amorphous Ge28Si12Ga5Te20S35 by an ML model of a learned potential => density 3.65 g/cm³
amorphous Ge20As9Sb7Te46Se18 by an ML model of a learned potential => density 5.10 g/cm³
amorphous GeAsTeSe (atomic ratio Ge:As:Te:Se = 6:18:17:59) by an ML model of a learned potential => density 4.47 g/cm³
amorphous Si22.9Mg10.7Ti3.3O63.1 by an ML model of a learned potential => density 2.49 g/cm³
amorphous Si32.8Sc4.5O43.9N18.8 by an ML model of a learned potential => density 2.65 g/cm³
amorphous AlAsTe (atomic ratio Al:As:Te = 12:8:80) by an ML model of a learned potential => density 5.40 g/cm³
amorphous Ge oxynitride with 35% N by an ML model of a learned potential => density 3.84 g/cm³
amorphous Si25.2La9.8O65 by an ML model of a learned potential => density 3.43 g/cm³
amorphous As90Al10 oxide by an ML model of a learned potential => density 3.43 g/cm³
amorphous S82Mg13Ti5 oxide by an ML model of a learned potential => density 2.89 g/cm³
amorphous Y56Si32Ti7Al5 oxide by an ML model of a learned potential => density 4.17 g/cm³
amorphous SiSbTeSe (atomic ratio Si:Sb:Te:Se = 36:9:25:30) by an ML model of a learned potential => density 3.87 g/cm³
amorphous Si10.6La9.1Al9.5Ti7.3O63.6 by an ML model of a learned potential => density 3.93 g/cm³
amorphous Ta57Si33Ti10 oxide by an ML model of a learned potential => density 4.94 g/cm³
amorphous Ge28.2Sc6.2O65.6 by an ML model of a learned potential => density 3.40 g/cm³
amorphous La19.3Si19.3O49.1N12.3 by an ML model of a learned potential => density 4.78 g/cm³